ML-r2SCAN predicts that crystalline HfAlO₂ on a ZrO₂ substrate (remark: a learned potential made the glass; this method failed a lab check) has an EWF of 3.78 eV.

ML-HSE06 gives S₁₅Zn₁₆ (space group I4̄3m, #217) a predicted Eg of 2.96 eV.

ML-r2SCAN+rVV10 predicts that C₂₀H₁₂FeAs₈Pd (space group P1̄, #2) has an electron effective mass m* of 3.2 m_e.

ML-HSE06+SOC predicts that the GaN/In₀.₁₈₇₅Al₀.₈₁₂₅N heterojunction (substrate: In₀.₂₅Ga₀.₇₅N(101̄0)) (remark: this method failed a lab check) has a VBO (GaN − In₀.₁₈₇₅Al₀.₈₁₂₅N) of 0.34 eV.